Machine-learning estimates, not calculations

We ran ML-estimated r2SCAN+rVV10 on Pm-3m RuAl(100) on P63/mmc Zr(10-10) and found that its W_sep is 5.75 J/m2. We ran ML-estimated r2SCAN+rVV10 on Pt3Si(11-1) [C2/m]/La(0001) [P63/mmc] and found that its W_sep is 3.84 J/m2. We ran ML-estimated r2SCAN+rVV10 on CoPt(001) [P4/mmm]/ZrSi(010) [Cmcm] and found that its W_sep is 5.52 J/m2. We ran ML-estimated r2SCAN+rVV10 on Fm-3m TbTe(100) on F-43m TmNiSb(100) (remark: this method failed a lab check: work of separation) and found that its W_sep is 1.7 J/m2. When AlN(11−20) (wurtzite structure) covered by Na(110) is calculated with ML-estimated r2SCAN+rVV10 (remark: this method failed its lab check), the W_sep is 0.82 J/m2. We ran ML-estimated r2SCAN+rVV10 on SiS2(110) [Ibam]/GaP(110) [F-43m] and found that its W_sep is 0.18 J/m2. We ran ML-estimated r2SCAN+rVV10 on WC(10-11) [P-6m2]/ZrTe(10-10) [P-6m2] and found that its W_sep is 1.68 J/m2. We ran ML-estimated r2SCAN+rVV10 on RbLuO2(0001) [R-3m]/ZnF2(101) [P42/mnm] and found that its W_sep is 0.44 J/m2. We ran ML-estimated r2SCAN+rVV10 on LaInO3(100) (orthorhombic perovskite structure) covered by Sr(001) (remark: this method failed a lab check: a work of adhesion's change between two substrates) and found that its W_sep is 1.84 J/m2. We ran ML-estimated r2SCAN+rVV10 on I41md NbP(001) on P63/mmc Hf(0001) and found that its W_sep is 4.47 J/m2. When NaI(100) [Fm-3m]/MgO(100) [Fm-3m] is calculated with ML-estimated r2SCAN+rVV10, the W_sep is 0.25 J/m2. We ran ML-estimated r2SCAN+rVV10 on TaN(10-10) [P-6m2]/WB(112) [I41/amd] and found that its W_sep is 2.24 J/m2. We ran ML-estimated r2SCAN+rVV10 on Al(110) [Fm-3m]/ZrAl3(001) [I4/mmm] and found that its W_sep is 2.18 J/m2. We ran ML-estimated r2SCAN+rVV10 on In2O3(0001) (corundum structure) covered by Cd(0001) (remark: this method failed a lab check: a work of adhesion's change between two substrates) and found that its W_sep is 1.14 J/m2. When SnO(001) (litharge structure) covered by Pd(001) is calculated with ML-estimated r2SCAN+rVV10 (remark: this method failed a lab check: a work of adhesion's change between two substrates), the W_sep is 2.28 J/m2. When IrGe4(10-10) [P3121]/AgCu2PS4(010) [Pmn21] is calculated with ML-estimated r2SCAN+rVV10 (remark: this method failed a lab check: work of separation), the W_sep is 1.01 J/m2. When Ta6S(100) [C2/c]/W2C(010) [Pbcn] is calculated with ML-estimated r2SCAN+rVV10, the W_sep is 5.34 J/m2. When HgCdTe2(112) [P-4m2] [zincblende (110)]/Li3N(11-20) [P6/mmm] is calculated with ML-estimated r2SCAN+rVV10, the W_sep is 1.38 J/m2. We ran ML-estimated r2SCAN+rVV10 on Mo2GaC(0001) [P63/mmc]/ScPt3(111) [Pm-3m] and found that its W_sep is 4.71 J/m2. We ran ML-estimated r2SCAN+rVV10 on Cu3Al(001) [Pmmn]/YSe(100) [Fm-3m] and found that its W_sep is 1.91 J/m2. When V(100) [Im-3m]/MgAl2C2(0001) [P-3m1] is calculated with ML-estimated r2SCAN+rVV10 (remark: this method failed a lab check: work of separation), the W_sep is 2.81 J/m2. When Ti2C(100) [Fd-3m]/VB2(10-12) [P6/mmm] is calculated with ML-estimated r2SCAN+rVV10, the W_sep is 5.09 J/m2. When P63/mmc Os(10-11) on P-3m1 TiS2(0001) is calculated with ML-estimated r2SCAN+rVV10 (remark: this method failed a lab check: work of separation), the W_sep is 2.09 J/m2. We ran ML-estimated r2SCAN+rVV10 on I41/amd YSi2(001) on P63/mmc Zr2InN(0001) and found that its W_sep is 3.83 J/m2. When Ta3Al2C(110) [P4132]/Gd2Ti2O7(110) [Fd-3m] is calculated with ML-estimated r2SCAN+rVV10 (remark: this method failed a lab check: work of separation), the W_sep is 2.03 J/m2. We ran ML-estimated r2SCAN+rVV10 on TaNi2(001) [I4/mmm]/PtSi(100) [Pnma] and found that its W_sep is 4.07 J/m2. We ran ML-estimated r2SCAN+rVV10 on RuB2(001) [Pmmn]/Zr(10-11) [P63/mmc] and found that its W_sep is 4.87 J/m2. We ran ML-estimated r2SCAN+rVV10 on Fm-3m VN(100) on P4/nmm TaMoN(001) and found that its W_sep is 1.45 J/m2. We ran ML-estimated r2SCAN+rVV10 on VB2(10-11) [P6/mmm]/SnO(001) [P4/nmm] (remark: this method failed a lab check: work of separation) and found that its W_sep is 1.09 J/m2. When TaSi2(10-11) [P6422]/LaSb(100) [Fm-3m] is calculated with ML-estimated r2SCAN+rVV10, the W_sep is 1.63 J/m2. When LaTaO4(100) [P21/c]/BaZnF4(110) [Cmc21] is calculated with ML-estimated r2SCAN+rVV10, the W_sep is 1.49 J/m2. When Hf(10-10) [P63/mmc]/YGe(001) [Cmcm] is calculated with ML-estimated r2SCAN+rVV10, the W_sep is 2.42 J/m2.